Machine-learning estimates, not calculations

[ML-estimated r2SCAN+rVV10] Pnma BaH2 (001) with a P63/mmc Mo2GaC (0001) overlayer (remark: this method failed a lab check: work of separation): work of separation = 1.98 J/m²
[ML-estimated r2SCAN+rVV10] P63/mmc MoSe2 (0001) with a P63/mcm Y5Si3 (0001) overlayer (remark: this method failed a lab check: work of separation): work of separation = 1.14 J/m²
[ML-estimated r2SCAN+rVV10] Fm-3m Co2MnGe(111) on I4/mmm In(001): work of separation = 2.95 J/m²
[ML-estimated r2SCAN+rVV10] P63/mmc Ti2AlC (0001) with an I4/mcm Zr2Ni (211) overlayer: work of separation = 3.87 J/m²
[ML-estimated r2SCAN+rVV10] R-3m KHoS2 (0001) with a Pnma BaCu2S2 (100) overlayer: work of separation = 0.63 J/m²
[ML-estimated r2SCAN+rVV10] Aea2 Si2CN4 (100) with a Pm-3m Ca3SnO (110) overlayer: work of separation = 1.51 J/m²
[ML-estimated r2SCAN+rVV10] Cmcm DyCl3 (010) with a Fm-3m AgCl (110) overlayer: work of separation = 0.38 J/m²
[ML-estimated r2SCAN+rVV10] F-43m BeSe (111)A with a Fm-3m Rb2PtCl6 (111) overlayer: work of separation = 0.65 J/m²